# Output of a DFT surrogate for materials that may not exist (not first-principles results)

With ML-r2SCAN meta-GGA, we obtain for CaRhIr2Al4 [R-3m] a bulk modulus of 109 GPa.